These calculated values have been blurred a little, so none is exact

Formula	Space group	Case	Theory	Remark	Result
monoclinic ordered Hf0.5Zr0.5O2	#7	lanthanum–titanium complex (La_Hf–Ti_Hf), an ordered alloy	approximate DFT-HSE06	the host may rearrange around La_Hf–Ti_Hf(+2); the host may rearrange around La_Hf(+2); the host may rearrange around Ti_Hf(+2)	association energy for Fermi level at the host's own trapped hole's level (energy cost of separating the pair) -0.03 eV
wurtzite GaN	P63mc	As on N's site next to Mn on Ga's site	approximate DFT-HSE06	-	association energy for As_N⁰ + Mn_Ga⁺² → (As_N–Mn_Ga)⁺² (energy cost of separating the pair) 1.22 eV
silicon-I	-	germanium–tellurium complex (Ge_Si–Te_Si)	approximate DFT-HSE06	-	association energy for Ge_Si⁰ + Te_Si⁺² → (Ge_Si–Te_Si)⁺² (energy cost of separating the pair) -0.06 eV
wurtzite AlN	P63mc	Sc on Al's site next to a vacancy of Al	approximate DFT-HSE06	Sc_Al–v_Al can rearrange into a lower defect; v_Al can rearrange into a lower defect	association energy for Sc_Al⁰ + V_Al⁻¹ → (Sc_Al–V_Al)⁻¹ (energy cost of separating the pair) -0.14 eV
monoclinic HfO2	P21/c	Sr on Hf's site next to Ta on Hf's site	approximate DFT-HSE06	the host may rearrange around Sr_Hf(0)	association energy for neutral defects (energy cost of separating the pair) 3.62 eV
4H-silicon carbide	-	titanium–fluorine complex (Ti_Si–F_i)	approximate DFT-HSE06	-	association energy for EF at midgap (energy cost of separating the pair) 1.02 eV
sapphire (alumina)	-	carbon–vacancy complex (C_Al–V_O)	approximate DFT-HSE06	C_Al–v_O(-2) can rearrange into a lower defect; C_Al–v_O can rearrange into a lower defect; the host may rearrange around C_Al(-2)	association energy for C_Al⁻² + V_O⁰ → (C_Al–V_O)⁻² (energy cost of separating the pair) 2.42 eV
zinc-blende GaAs	F-43m	Sn on Ga's site next to a vacancy of As	approximate DFT-HSE06	Sn_Ga–v_As can rearrange into a lower defect; v_As can rearrange into a lower defect	association energy for Sn_Ga⁺¹ + V_As⁺¹ → (Sn_Ga–V_As)⁺² (energy cost of separating the pair) 0.95 eV
monoclinic zirconia	#14	chlorine–fluorine complex (Cl_O–F_O)	approximate DFT-HSE06	-	association energy for neutral defects (energy cost of separating the pair) 0.21 eV
alpha-quartz silica	-	nitrogen–lithium complex (N_O–Li_i)	approximate DFT-HSE06	-	association energy for EF at the VBM (energy cost of separating the pair) -1.2 eV
beta-gallium oxide	#12	fluorine–hafnium complex (F_O–Hf_Ga)	approximate DFT-HSE06	-	association energy for F_O⁺¹ + Hf_Ga⁺¹ → (F_O–Hf_Ga)⁺² (energy cost of separating the pair) -0.72 eV